compound	space group	functional	remark	result
β-Al0.5In0.5GaO3/β-(Al0.75In0.25)2O3 interface grown on β-Ga2O3(010)	-	an ML model of a dielectric-dependent hybrid + spin-orbit coupling	this method failed a lab check	valence band discontinuity ΔE_v (positive if higher in β-Al0.5In0.5GaO3) 0.4 eV
TmTi15Nb15C31	R-3	ML-r2SCAN meta-GGA	-	incompressibility 284 GPa